Output of a DFT surrogate for materials that may not exist (not first-principles results)

crystal; space group; method; work function φ [eV]
Y₂Mn₂Zn(011) surface; Immm, orthorhombic; ML-r²SCAN+rVV10; 3.17
Ta₂TiC₃(101) surface; Immm, orthorhombic; ML-r2SCAN; 3.17